According to ML-r2SCAN+U, CaMg2Fe8NiO16 in #2 has a Poisson ratio of 0.301. According to ML-r2SCAN, Zr3Co2PdIn2Al in Amm2 has a reflectance (650 nm) of 56.2 %.